All values below are estimates from a machine-learned model of what the named method would give, not calculations or measurements. Some random noise has been added.

Here the pair binding strength (energy by which the neutral pair lies below its separate neutral constituents) for a complex of an added Al atom on top of the layer and the Nb adatom at nearest-neighbour separation in monolayer MoSe2 is given by ML-predicted HSE06 as 2.2 eV.
Applied to a single Au atom replacing B with the Co-on-B substitution as its nearest neighbour in zinc-blende BAs, ML-predicted HSE06 gives the defect binding energy (pair and separate parts all uncharged, positive means bound) as 0.8 eV.
In the ML-predicted HSE06 description of the nearest-neighbour pair of one Zr atom in place of a host Ge atom and C at an interstitial site in GeO2 (P42/mnm), the pair binding energy (neutral charge states, negative if unbound) is -1.0 eV.
For a system consisting of Te substituting for O directly beside one Cd atom in place of a host Al atom in θ-Al2O3, the ML-predicted HSE06 pair binding energy (energy of the isolated neutral defects minus that of the neutral pair) is 1.75 eV.
In the case of the first-neighbour pair formed by the Fe interstitial and interstitial Cr in Cu2O (Pn-3m), the binding energy (drop in energy from two distant neutral defects to one neutral pair) from ML-predicted HSE06 is 3.4 eV.
If you need the defect-pair binding energy (all species neutral, positive for attraction) for the 1NN complex of Si substituting for Ca with F at an interstitial site in fluorite CaF2, ML-predicted HSE06 gives 6.7 eV.
According to ML-predicted HSE06, the binding energy (drop in energy from two distant neutral defects to one neutral pair) for a single O atom replacing S and Mo substituting for W in adjacent positions in the bulk 2H-WS2 lattice equals 0.18 eV.
Entry for substitutional Cr on the Ge site adjacent to the O monovacancy in GeO2 (P3121): ML-predicted HSE06 binding energy (drop in energy from two distant neutral defects to one neutral pair) = about 1.8 eV.
The value we adopt for the ML-predicted HSE06 neutral binding energy (referenced to the two isolated neutral defects, positive if pairing is favoured) of Hf0.5Zr0.5O2 in hafnia's polar orthorhombic form, with Hf and Zr in alternate (001) planes with the Mn_i defect sitting right next to O at an interstitial site is 4.2 eV.
For the pair dissociation energy (energy needed to split the neutral pair into isolated neutral defects) for one N atom in an interstitial position and the Se_N substitutional defect on neighbouring sites in bulk hexagonal BN, the ML-predicted HSE06 value is 5.1 eV.
We report the ML-predicted HSE06 binding energy for a pair of adjacent defects in hafnon, HfSiO4 comprising Zr substituting for Hf and P substituting for Si (remark: all defects neutral) as 0.80 eV.
Method: ML-predicted HSE06; property: neutral-state binding energy; structure: the first-neighbour pair formed by Ca occupying one Cu site and Fe on the Cu sublattice in Cu2O (Pn-3m); value: about 0.85 eV.
For the Li_i defect immediately neighbouring S at an interstitial site in cuprite Cu2O, the ML-predicted HSE06 neutral-state binding energy is 2.3 eV.
Going by ML-predicted HSE06, the binding energy for ZrSiO4 with Co at an interstitial site sitting right next to one Ni atom in an interstitial position (remark: all defects neutral) should be 1.5 eV.
